Neural-network predictions (not first-principles results).

Formula; Space group; Case; Theory; Remark; Acceptor ionization energy (-1/0) [eV]
trigonal CaSb₂O₆; P-31m, no. 162; Ni incorporated on the Sb sublattice; ML-r²SCAN with HSE06 band edges; further charges may be stable; 2.2
monoclinic Ga₆Sr₅Te₁₄; P2₁/c, no. 14; Na incorporated on the Sr sublattice; ML-HSE06; further charges may be stable; 0.1
triclinic InTlP₂Se₆; P-1, no. 2; Tl vacancy; ML-r²SCAN with HSE06 band edges; further charges may be stable; 0.2
monoclinic CdSi₁₂Te₁₅Se₁₀; P2₁, no. 4; C incorporated on the Se sublattice; ML-DD-RSH-CAM; further charges may be stable; 1.1
orthorhombic TaNa₃S₄; Fdd2, no. 43; Ta vacancy; ML-HSE06; further charges may be stable; 2.2
BaO; P4/nmm; interstitial Ba; ML-HSE06; further charges may be stable; 3.5
tetragonal ordered In₀.₂₅Ga₀.₂₅Al₀.₅Sb; P-42m, no. 111; Fe incorporated on the Al sublattice; ML-HSE06; further charges may be stable; 0.2
AgCu3O2; R-3m; Mg on Cu's site; ML-HSE06; further charges may be stable; 2.0
monoclinic GdLiO₂; P2₁/c, no. 14; O vacancy; ML-r²SCAN with HSE06 band edges; further charges may be stable; 5.1
monoclinic Ga₂Te₃; Cc, no. 9; Ce incorporated on the Te sublattice; ML-r²SCAN with HSE06 band edges; further charges may be stable; 0.8
Ga7BN8; Cm; Si on B's site; ML-r²SCAN with HSE06 band edges; further charges may be stable; 3.5
orthorhombic ZnSiAsP; I2₁2₁2₁, no. 24; Li incorporated on the Zn sublattice; ML-DD-RSH-CAM; further charges may be stable; 0.0
InGe2NbO8; I-4m2; N on O's site; ML-r²SCAN with HSE06 band edges; further charges may be stable; 2.1
orthorhombic SrO₃; Aea2, no. 41; N incorporated on the O sublattice; ML-HSE06; further charges may be stable; 3.1
monoclinic TiCr₂Na₃S₆; C2/m, no. 12; Ti vacancy; ML-HSE06; further charges may be stable; 0.7
triclinic Al₂CaSi₂O₈; P-1, no. 2; Mg incorporated on the Al sublattice; ML-HSE06; further charges may be stable; 1.1
rhombohedral YRbS₂; R-3m, no. 166; Hf incorporated on the Y sublattice; ML-r²SCAN+rVV10 with HSE06 band edges; further charges may be stable; 3.4
monoclinic W₂GaLiO₈; P2/c, no. 13; C incorporated on the O sublattice; ML-HSE06; further charges may be stable; 3.1
HgRh2Se4; Fd-3m; Y on Se's site; ML-r²SCAN with HSE06 band edges; further charges may be stable; 0.6
Ag3NbS4; P-43m; interstitial H; ML-DD-RSH-CAM; further charges may be stable; 2.4
orthorhombic Be₂CdS₃; Fdd2, no. 43; native Be interstitial; ML-HSE06; further charges may be stable; 3.4
tetragonal ZrTl₄S₄; P-42₁c, no. 114; antisite S on the Zr sublattice; ML-HSE06; further charges may be stable; 1.0
Mg2InPN4; Pmn21; Li on Mg's site; ML-r²SCAN with HSE06 band edges; further charges may be stable; 1.0
monoclinic BeSiAsP; Cc, no. 9; C incorporated on the As sublattice; ML-DD-RSH-CAM; further charges may be stable; 0.0